Cmcm AgCuS(010) on I-42d CdSnP2(100) by ML-r2SCAN+rVV10 with HSE06 band edges => valence offset (film less substrate) 0.3 eV
Ge11Cr in Cmmm by ML-r2SCAN => energy of formation 0.1 eV per atom
tetragonal BaPt2ZnIn in I-4m2, No. 119 by ML-r2SCAN => bulk modulus 85 GPa
trigonal La3PoAt7 in P3m1, No. 156 by ML-r2SCAN+rVV10 => energy of formation -1.5 eV per atom
Sr6Mg2HgBi4O15 in R-3 by ML-r2SCAN => electronic permittivity by r2SCAN 4.5
monoclinic Ba2GdBr7 in P21/c, No. 14, (10-2) slab, from the bulk band edges by ML-r2SCAN+rVV10 => ionization potential 7.0 eV
junction between MgZnO (Mg content 37.5%) and In0.3125Al0.4375Ga0.25N, coherently strained to (10−10)-oriented ZnO by ML-HSE06+SOC (remark: this method failed a lab check) => hole barrier from the first layer into the second -0.3 eV
junction between KNbO3 and PbTi0.75Ge0.25O3, coherently strained to (001)-oriented SrHf0.25Ti0.75O3 by an ML model of a dielectric-dependent hybrid+SOC (remark: this method failed a lab check) => hole barrier from the first layer into the second -1.0 eV
orthorhombic La2Ga3Ge in Fmmm, No. 69, (110) slab by ML-r2SCAN+rVV10 => work function 3.7 eV
orthorhombic MgNb2O6 in Pmna, No. 53 by ML-HSE06 => static permittivity 26
MgSeO3 in C2/c, (001) surface, from the bulk band edges by ML-HSE06 => ionization potential 7.3 eV
amorphous Mg57Al31La12 oxide by ML-r2SCAN (remark: a learned potential made the glass) => predicted gap with tail states 3.7 eV